Estimated by a model fitted to DFT

Within estimated r2SCAN+rVV10, HfSi(001)/DyCl3(021) (remark: this method failed a lab check: work of separation) is found to have a work of separation (WoS) of 0.7 J/m^2. TbHg(110)/ZrW2(111) was studied in estimated r2SCAN+rVV10, where its work of separation (WoS) equals 3.4 J/m^2. LaOCl(001)/RbLaSe2(10-14) was studied in estimated r2SCAN+rVV10, where its work of separation (WoS) equals 0.3 J/m^2. Within estimated r2SCAN+rVV10, RbTbSe2(10-11)/Li2Te(111) is found to have a work of separation (WoS) of 0.4 J/m^2. Rb2S(111)/RbCl(110) was studied in estimated r2SCAN+rVV10, where its work of separation (WoS) equals 0.2 J/m^2. Within estimated r2SCAN+rVV10, Li2Te(110)/zinc-blende BN(110) is found to have a work of separation (WoS) of 0.4 J/m^2. Fm-3m YP(100) on R32 Ni3S2(10-11) was studied in estimated r2SCAN+rVV10, where its work of separation (WoS) equals 1.8 J/m^2. Within estimated r2SCAN+rVV10, Pb(001) in contact with La2SiO5(100) (remark: this method failed a lab check: a work of adhesion's change between two substrates) is found to have an interfacial cleavage energy of 0.6 J/m^2. Within estimated r2SCAN+rVV10, P2/c InTaO4(010) on Pca21 HfO2(100) is found to have a work of separation (WoS) of 2.8 J/m^2. MoP(10-10)/RuGa2(010) was studied in estimated r2SCAN+rVV10 (remark: this method failed a lab check: work of separation), where its work of separation (WoS) equals 2.6 J/m^2. Ga(010) in contact with NaTaO3(001) was studied in estimated r2SCAN+rVV10 (remark: this method failed a lab check: a work of adhesion's change between two substrates), where its interfacial cleavage energy equals 0.8 J/m^2. Al6Ge5(10-11)/MnTiO3(01-12) was studied in estimated r2SCAN+rVV10, where its work of separation (WoS) equals 1.6 J/m^2. WN(0001)/Cu3Au(110) was studied in estimated r2SCAN+rVV10, where its work of separation (WoS) equals 4 J/m^2. Within estimated r2SCAN+rVV10, InGaAs2(100) [zincblende (110)]/AlInP2(100) [zincblende (110)] is found to have a work of separation (WoS) of 1.9 J/m^2. Re(0001) in contact with Ta-ended TaB2(0001) was studied in estimated r2SCAN+rVV10 (remark: this method has passed no lab check, and failed one on pairs that react), where its interfacial cleavage energy equals 5.7 J/m^2. Within estimated r2SCAN+rVV10, Ag3Sn(001)/IrGe4(10-11) is found to have a work of separation (WoS) of 1.4 J/m^2. Within estimated r2SCAN+rVV10, P4/mmm MnPd(101) on Pm-3n V3Ge(110) is found to have a work of separation (WoS) of 4.6 J/m^2. V(110) in contact with Y2Si2O7(111) was studied in estimated r2SCAN+rVV10 (remark: this method failed a lab check: a work of adhesion's change between two substrates), where its interfacial cleavage energy equals 1.8 J/m^2. Within estimated r2SCAN+rVV10, AlB2(10-12)/InAs(110) (remark: this method failed a lab check: work of separation) is found to have a work of separation (WoS) of 1.4 J/m^2. Ta(100)/TmAu(100) was studied in estimated r2SCAN+rVV10, where its work of separation (WoS) equals 3.5 J/m^2. Within estimated r2SCAN+rVV10, NiGe(001)/CrO2(101) is found to have a work of separation (WoS) of 1.6 J/m^2. P21/c Pt5Se4(001) on Fm-3m Pd(111) was studied in estimated r2SCAN+rVV10, where its work of separation (WoS) equals 2.2 J/m^2. Li(110) in contact with Zr-ended SrZrO3(010) was studied in estimated r2SCAN+rVV10 (remark: this method failed a lab check: a work of adhesion's change between two substrates), where its interfacial cleavage energy equals 1.1 J/m^2. Within estimated r2SCAN+rVV10, Nb2O5(111)/Sr2ZnN2(110) is found to have a work of separation (WoS) of 1.8 J/m^2.